A fitted model's guesses for real and hypothetical materials (not simulated directly)

We ran ML-DFT-r2SCAN on the Pd2Ge/Ge(100) interface and found that its interface energy per unit area is 0.86 J/m^2. When the RhGa/AlSb(110) interface is calculated with ML-DFT-r2SCAN, the interface energy per unit area is 0.39 J/m^2. We ran ML-DFT-r2SCAN on the ScIr2/Si(111) interface, with Ge segregated at the interface and found that its interface energy per unit area is -0.37 J/m^2. We ran ML-DFT-r2SCAN on the ScRu/H-terminated diamond(100) interface and found that its interface energy per unit area is 1.63 J/m^2. We ran ML-DFT-r2SCAN on the TaRu/β-Ga2O3(100) interface and found that its interface energy per unit area is -0.55 J/m^2. We ran ML-DFT-r2SCAN on the Nb3Pt/H-terminated diamond(110) interface and found that its interface energy per unit area is 1.49 J/m^2. When the HfGe2/CdSe(0001) interface is calculated with ML-DFT-r2SCAN, the interface energy per unit area is -0.51 J/m^2. When VPd2 on β-Ga2O3(100) is calculated with ML-DFT-r2SCAN, the interface energy per unit area is 1.16 J/m^2. When the NiSi/AlAs(110) interface is calculated with ML-DFT-r2SCAN, the interface energy per unit area is 1.42 J/m^2. When the ScAu/InAs(100) interface is calculated with ML-DFT-r2SCAN, the interface energy per unit area is -0.14 J/m^2. We ran ML-DFT-r2SCAN on the ZrIr2/SiGe(100) interface and found that its interface energy per unit area is 0.24 J/m^2. When ScRh on InAlAs2(001) is calculated with ML-DFT-r2SCAN, the interface energy per unit area is 0.46 J/m^2.